Surrogate-model predictions

formula & theory & remark & interface separation energy [J m⁻²] \\
\hline
P63/mmc Ti2InN(0001) on P21/c Ba2TiO4(001) & ML-r2SCAN+rVV10 & this method failed a lab check: work of separation & 1.41 \\
tetragonal Sr$_2$TiO$_4$(001) with a tetragonal Cr$_5$B$_3$(101) overlayer & ML-r2SCAN+rVV10 & this method failed a lab check: work of separation & 1.59 \\
cubic Cr(100) with a tetragonal Co$_2$B(101) overlayer & ML-r2SCAN+rVV10 & - & 3.95 \\
Fm-3m ZrN(100) on F-43m CdS(110) & ML-r2SCAN+rVV10 & this method failed a lab check: work of separation & 0.99 \\
R-3c RhF3(01-12) on Pnma SrCaGe(001) & ML-r2SCAN+rVV10 & - & 2.89 \\
cubic MgPd(100) with a tetragonal W$_5$Si$_3$(100) overlayer & ML-r2SCAN+rVV10 & - & 2.91 \\
tetragonal NbP(001) with a hexagonal TiSe(10$\bar{1}$0) overlayer & ML-r2SCAN+rVV10 & - & 3.19 \\
orthorhombic CaSO$_4$(001) with a cubic NaCl(110) overlayer & ML-r2SCAN+rVV10 & - & 0.33 \\
trigonal CaZn$_2$P$_2$(0001) with a hexagonal SrPd$_5$(0001) overlayer & ML-r2SCAN+rVV10 & this method failed a lab check: work of separation & 2.27 \\
orthorhombic LaOS(201) with a cubic PbSe(100) overlayer & ML-r2SCAN+rVV10 & - & 0.73 \\
tetragonal Sr$_2$ZnN$_2$(001) with a rhombohedral PtCoO$_2$(0001) overlayer & ML-r2SCAN+rVV10 & this method failed a lab check: work of separation & 2.55 \\
I-4 Zr3Te(100) on C2/c Cu6Sn5(110) & ML-r2SCAN+rVV10 & - & 2.66 \\
rhombohedral HgIn(01$\bar{1}$2) with a cubic HfN(100) overlayer & ML-r2SCAN+rVV10 & - & 1.53 \\
Fd-3m NdPt2(111) on Pm-3m ZrIr3(100) & ML-r2SCAN+rVV10 & - & 4.52 \\
Pm-3m ZrRh3(111) on R-3m Sb2Te2Se(0001) & ML-r2SCAN+rVV10 & this method failed a lab check: work of separation & 1.73 \\
rhombohedral IrF$_3$(01$\bar{1}$2) with a tetragonal Nb$_5$Si$_3$(101) overlayer & ML-r2SCAN+rVV10 & this method failed a lab check: work of separation & 3.4 \\
cubic Al(110) with a tetragonal WSi$_2$(110) overlayer & ML-r2SCAN+rVV10 & - & 2.64 \\
Cmc21 Zn2PN3(100) on Pbca HfO2(011) & ML-r2SCAN+rVV10 & - & 1.6 \\
cubic BeSe(111)A with a hexagonal CdSe(10$\bar{1}$0) overlayer & ML-r2SCAN+rVV10 & - & 0.56 \\
orthorhombic YScO$_3$(110) with a cubic Rb$_2$Se(111) overlayer & ML-r2SCAN+rVV10 & - & 0.82 \\
cubic NaF(100) with an orthorhombic ZrSi$_2$(010) overlayer & ML-r2SCAN+rVV10 & this method failed a lab check: work of separation & 0.64 \\
cubic Ag(110) with a hexagonal TaGe$_2$(10$\bar{1}$1) overlayer & ML-r2SCAN+rVV10 & - & 1.91 \\
cubic GaAs(110) with a tetragonal V$_3$B$_2$(100) overlayer & ML-r2SCAN+rVV10 & this method failed a lab check: work of separation & 2.94 \\
cubic BaS(100) with a trigonal Er$_2$O$_2$Se(0001) overlayer & ML-r2SCAN+rVV10 & - & 0.52 \\